Rough figures, taken from calculations and perturbed at random.

The approximate HSE06 data give the (0/−1) charge transition level above the VBM for a defect pair of substitutional Si on the Ga site and the Ga vacancy (Si(Ga)–V(Ga)) in ZB GaAs as about 0.58 eV.
If approximate r2SCAN is used for Li in an interfacial interstitial site of the Ge-on-Si(001) heterostructure (1.69×10¹⁴ per cm²), the resulting energy of the interstitial configuration in the interior of silicon, measured from the primary interface site is 0.02 eV.
This section concerns a defect pair of substitutional Sn on the Hf site and substitutional Zr on the Hf site (Sn(Hf)–Zr(Hf)) in monoclinic HfO₂ (P2₁/c, no. 14), whose energy of the lowest-lying structure found with net charge 0 and pair distance 4.54 Å, referenced to the closest pair in approximate r2SCAN is about 0.08 eV.
The table lists the approximate r2SCAN migration barrier ΔEm in all three dimensions (upper limit) for migration of the N interstitial in bulk 2H-WSe₂ (P6₃/mmc, no. 194, singly negative) as 4.3 eV.
Note on P-3m1 MgBr2(0001) on P3121 Te(10-10): valence band offset ΔEv (positive if lower in Te) with approximate r2SCAN+rVV10 with HSE06 band edges is about -3.0 eV.
The value we adopt for the approximate r2SCAN (+1/0) charge transition level above the VBM of a defect pair of substitutional B on the Ga site and the Ga vacancy (B(Ga)–V(Ga)) in wurtzite GaN (remark: B_Ga–v_Ga can rearrange into a lower defect) is about 0.33 eV.
Result for the CdS₀.₇₅Te₀.₂₅/CdS₀.₅Se₀.₅ heterojunction grown on InP(001), approximate HSE06 + spin-orbit coupling level, conduction band offset ΔEc (positive if lower in CdS₀.₇₅Te₀.₂₅): about -0.2 eV.
Within approximate r2SCAN, the grain-boundary segregation free energy ΔG_seg for O in Ru at 400 K comes to -1.42 eV.
